Within ML-r²SCAN, monoclinic YPF₈ [P2₁/m] (T = 300 K) is found to have a lattice thermal conductivity κ_L for 100 nm grains of 1.46 W/(m·K).
monoclinic Al₂V₂O₇ [C2/c] (T = 300 K) was studied in ML-r2SCAN+U, where its lattice thermal conductivity κ_L for 100 nm grains equals 3.56 W/(m·K).
SiGe2O6 [P42/mnm] (at 300 K) was studied in ML-r2SCAN+U, where its lattice thermal conductivity κ_L for 100 nm grains equals 19.3 W/(m·K).
trigonal BaLa₂O₄ [P3₁] (T = 300 K) was studied in ML-r²SCAN, where its lattice thermal conductivity κ_L for 100 nm grains equals 1.39 W/(m·K).